Estimated by a model fitted to DFT

- monoclinic ZrO2, extra O atom between lattice sites with an extra C atom between lattice sites as its nearest neighbour: ML-estimated HSE06 binding energy (positive if they attract) (Fermi level at the host's own trapped hole's level) -1.22 eV
- α-Al2O3, P_O-O_i pair: ML-HSE06 fixed-charge binding energy for P_O(0) + O_i(0) → P_O–O_i(0) 1.89 eV
- Hf0.5Zr0.5O2 in hafnia's polar orthorhombic form, with Hf and Zr in alternate (001) planes, extra, interstitial H atom paired with a Li interstitial: estimated HSE06 defect-pair binding energy for H_i(-1) + Li_i(+1) → H_i–Li_i(0) 0.4 eV
- silicon, B_Si-S_Si complex: ML-estimated HSE06 binding energy (positive if they attract) (Fermi level at the valence band's top) 0.8 eV